Formula	Method	Remark	Gate electrode EWF [eV]
crystalline WZrC₂ on top of a-Al₂O₃	ML-r2SCAN meta-GGA	a learned potential made the glass; this method failed a lab check	3.86